Machine-learning estimates, not calculations

monoclinic HfO2 [P21/c], S on O's site next to Y on Hf's site by surrogate HSE06 => binding energy of the complex (positive means attraction) for (S_O–Y_Hf)^{•••••} from S_O^{••••••} + Y_Hf′ 1.65 eV
monoclinic zirconium oxide, Ge at the Zr position next to Re at the Zr position (GeZr–ReZr) by surrogate HSE06 => binding energy of the complex (positive means attraction) for Fermi level at the host's own trapped hole's level 0.1 eV
4H-silicon carbide [P6_3mc, #186], Zr at the Si position next to a Mn interstitial (Zr_Si–Mn_i) by estimated HSE06 => binding energy of the complex (positive means attraction) for (Zr_Si–Mn_i)′ from Zr_Si′ + Mn_i^{×} 1.04 eV
alpha-aluminium oxide, Ti at the Al position next to a Be interstitial (Ti_Al–Be_i) by ML-HSE06 => binding energy of the complex (positive means attraction) for (Ti_Al–Be_i)^{••} from Ti_Al^{×} + Be_i^{••} 0.15 eV
wurtzite gallium(III) nitride, P at the N position next to Ti at the Ga position (PN–TiGa) by ML-HSE06 => binding energy of the complex (positive means attraction) for (P_N–Ti_Ga)^{×} from P_N^{×} + Ti_Ga^{×} 0.19 eV
beta-gallia [C2/m, #12], Ba at the Ga position next to C at the O position (BaGa–CO) by ML-HSE06 => binding energy of the complex (positive means attraction) for (Ba_Ga–C_O)^{×} from Ba_Ga′ + C_O^{•} 1.34 eV
diamond cubic Si [Fd-3m], Te on Si's site next to interstitial Co by surrogate HSE06 => binding energy of the complex (positive means attraction) for Fermi level at the valence band maximum -0.83 eV